# Neural-network predictions for known or invented materials (not calculations)

ML-r²SCAN run on Sc3Hf5 (P42/mnm, #136) finished: bulk resistivity at room temperature = 119 uOhm cm
ML-r²SCAN+rVV10 run on ordered Mg0.8Cd0.2S(0001) slab (R-3m, #166), from the bulk band edges finished: ionization potential (IP) = 5.8 eV